Output of a DFT surrogate for materials that may not exist.

ML-r2SCAN+rVV10 run on 1L HfS2 supported on Sb(01-12) finished: energy per unit area to separate the interface into unrelaxed slabs = 0.34 J m-2
ML-r2SCAN+rVV10 run on 1L antimonene supported on Ir(110) finished: energy per unit area to separate the interface into unrelaxed slabs = 3.72 J m-2
ML-r2SCAN+rVV10 run on 1L GaS supported on ZrC(100) finished: energy per unit area to separate the interface into unrelaxed slabs = 0.50 J m-2
ML-r2SCAN+rVV10 run on 1L GeS supported on Mo(110) finished: energy per unit area to separate the interface into unrelaxed slabs = 4.21 J m-2
ML-r2SCAN+rVV10 run on 1L PtTe2 supported on NbC(100) finished: energy per unit area to separate the interface into unrelaxed slabs = 0.88 J m-2
ML-r2SCAN+rVV10 run on monolayer WSSe (Se side down) on Cu(100) finished: energy per unit area to separate the interface into unrelaxed slabs = 0.83 J m-2
ML-r2SCAN+rVV10 run on 1L ZrNCl supported on V(110) finished: energy per unit area to separate the interface into unrelaxed slabs = 1.02 J m-2
ML-r2SCAN+rVV10 run on monolayer GeS on AuAl2(111) finished: energy per unit area to separate the interface into unrelaxed slabs = 1.24 J m-2
ML-r2SCAN+rVV10 run on 1L PtS2 supported on NiSi2(111) finished: energy per unit area to separate the interface into unrelaxed slabs = 0.73 J m-2
ML-r2SCAN+rVV10 run on 1L h-BN supported on HfTe2 finished: energy per unit area to separate the interface into unrelaxed slabs = 0.25 J m-2
ML-r2SCAN+rVV10 run on 1L PtS2 supported on Pd(100) finished: energy per unit area to separate the interface into unrelaxed slabs = 1.88 J m-2
ML-r2SCAN+rVV10 run on monolayer MoSSe (Se side down) on RhTe2 finished: energy per unit area to separate the interface into unrelaxed slabs = 0.32 J m-2
ML-r2SCAN+rVV10 run on 1L MoSSe (S side down) supported on IrTe2 finished: energy per unit area to separate the interface into unrelaxed slabs = 0.32 J m-2
ML-r2SCAN+rVV10 run on monolayer MoSSe (S side down) on Ir(110) finished: energy per unit area to separate the interface into unrelaxed slabs = 1.93 J m-2
ML-r2SCAN+rVV10 run on 1L GaSe supported on TiTe2 finished: energy per unit area to separate the interface into unrelaxed slabs = 0.25 J m-2